Calculated results with some random noise added

Q: What does approximate HSE06 give for C on O's site next to Fe on Ga's site in β-Ga2O3 (remark: the host may rearrange around C_O–Fe_Ga(+6); C_O–Fe_Ga(+6) may not be converged; C_O(+5) may not be converged)?
A: The energy lowering upon pairing, C_O(+5) + Fe_Ga(+1) → C_O–Fe_Ga(+6) is 2.42 eV.

Q: What does approximate HSE06 give for an extra Ni atom between lattice sites immediately neighbouring the N_Si substitutional defect in silicon (remark: the host may rearrange around N_Si–Ni_i(0))?
A: The transition level above valence band (+1/0) is 0.15 eV.

Q: What does approximate HSE06 give for C on the Al sublattice directly beside the Hf-on-Al substitution in corundum (Al2O3) (remark: C_Al–Hf_Al(0) has rearranged away from the named sites)?
A: The fixed-charge binding energy (q = 0) is 1.94 eV.

Task: estimate the approximate HSE06 result for Sn on Ga's site next to Sn on In's site in crystalline InGaZnO4, with Ga and Zn ordered in rows.
Answer: neutral-state association energy -0.38 eV